Estimates from a network trained on simulations for materials that may not exist (not first-principles results)

With ML-r2SCAN and HSE06, we obtain for CsAg2VO4 in I-42m a static dielectric constant ε0 of 8.6. With ML-r2SCAN+rVV10 with HSE06 band edges, we obtain for Cu(001) on Na2O(111) (antifluorite structure) an electron injection barrier of 2.47 eV. With ML-DFT (r2SCAN), we obtain for BiB15Se16 in Cm a high-frequency dielectric constant ε∞ of 7.76. With ML-hybrid DFT (HSE06), we obtain for Br6HfHg3Te2 in P-3m1, trigonal a predicted electronic band gap of 3.21 eV. Calculations on BiS6Sc3 in R3, rhombohedral (evaluated at temperature T = 300 K) with ML-DFT (r2SCAN) yield an isotopically pure κph of 2.62 W/m-K. Calculations on Mg4Cu2Pd4Pt in P42/mmc with ML-DFT (r2SCAN) yield a predicted electronic band gap of 0.00 eV. With ML-hybrid DFT (HSE06), we obtain for ordered K0.5Li0.5PO3 in P21/c, monoclinic a high-frequency dielectric constant ε∞ of 2.22. Calculations on CaIn5Pb2 in Fmmm, orthorhombic with ML-DFT (r2SCAN) yield a bulk modulus of 41.7 GPa. With ML-r2SCAN+rVV10, we obtain for a Li2SiTe4Tl2(011) slab in Ibam, orthorhombic a γ_surf of 0.28 J/m². Calculations on ordered Cs0.4Li0.6O3 in Cmc21, orthorhombic with ML-DFT (r2SCAN) (remark: without LO-TO splitting) yield a top zone-centre optical mode of 1433 1/cm. With ML-r2SCAN+rVV10, we obtain for CsGeSbS4 in P21 a valence-band hole effective mass of 2.48 m_e. Calculations on monolayer MoSSe (S side down) on TiC(100) with ML-r2SCAN+rVV10 yield an ideal work of separation (unrelaxed) of 0.48 J/m². With ML-r2SCAN+D4, we obtain for AlSeF in P3m1 a predicted electronic band gap of 3.45 eV. Calculations on paired Al-on-Y and Y-on-Al antisites in AlY2 in P42/mnm, tetragonal (charge: 0) with ML-DFT (r2SCAN) yield a formation energy of a close antisite pair of 2.00 eV. With ML-r2SCAN+rVV10, we obtain for amorphous Sb43S57 (remark: a learned potential made the glass) a density of 4.15 g/cm^3. With an ML model of a learned potential, we obtain for a-As33Te52Se15 a density of 5.23 g/cm^3.